# Output of a DFT surrogate for possibly hypothetical materials (not simulated directly)

ML-r²SCAN with HSE06 band edges run on LaC2 on AlP(001) (remark: this method failed a lab check) finished: Schottky barrier to the conduction band = 0.4 eV
ML-r²SCAN with HSE06 band edges run on Nb₃Ga/4H-SiC (0001) metal-semiconductor junction (remark: this method failed a lab check) finished: Schottky barrier to the conduction band = 0.9 eV
ML-r²SCAN with HSE06 band edges run on tungsten disilicide/cadmium telluride (001) metal-semiconductor junction (remark: this method failed a lab check) finished: Schottky barrier to the conduction band = 0.4 eV
ML-r²SCAN with HSE06 band edges run on Ag₃In/boron arsenide (001) metal-semiconductor junction (remark: this method failed a lab check) finished: Schottky barrier to the conduction band = 1.4 eV
ML-r²SCAN with HSE06 band edges run on PdSn₃/O-terminated diamond (100) metal-semiconductor junction (remark: this method failed a lab check) finished: Schottky barrier to the conduction band = 3.4 eV
ML-r²SCAN with HSE06 band edges run on Au₃Zn/gallium phosphide (110) metal-semiconductor junction (remark: this method failed a lab check) finished: Schottky barrier to the conduction band = 1.5 eV
ML-r²SCAN with HSE06 band edges run on La₂Sb/3C-SiC (100) metal-semiconductor junction (remark: this method failed a lab check) finished: Schottky barrier to the conduction band = 0.4 eV
ML-r²SCAN with HSE06 band edges run on hafnium diboride/silicon (110) metal-semiconductor junction, with segregated Se (remark: this method failed a lab check) finished: Schottky barrier to the conduction band = 0.3 eV